Surrogate-model predictions

Compound; Space group; Case; Functional; Binding energy (positive if they attract) (between neutral defects) [eV]
monoclinic HfO2; P21/c; complex of the Cu_i defect and an extra F atom between lattice sites at nearest-neighbour separation; ML-estimated HSE06; 4.36